Surrogate-model predictions

[surrogate HSE06] zinc-blende InP [F-43m], N on P's site next to Ta on In's site: binding energy Eb (isolated defects minus complex) for n-type limit, EF = Ec = 0.34 eV